Machine-learning estimates, not calculations

NbC(100) on ScSe(100) was studied in surrogate r²SCAN+rVV10, where its work of separation per unit area equals 1.12 J m⁻². PbI2(0001) on FeGa3(111) was studied in surrogate r²SCAN+rVV10, where its work of separation per unit area equals 0.43 J m⁻². Within surrogate r²SCAN+rVV10, Fm-3m SnTe(100) on Pnma YF3(010) is found to have a work of separation per unit area of 0.24 J m⁻². Within surrogate r²SCAN+rVV10, TbMg(110) on Mo5Ge3(101) is found to have a work of separation per unit area of 2.85 J m⁻².